Estimated by a model fitted to DFT

## zinc-blende CdTe, vacant cadmium site beside silver on the cadmium site
surrogate HSE06 results
fixed-charge binding energy (q = -1): 0.22 eV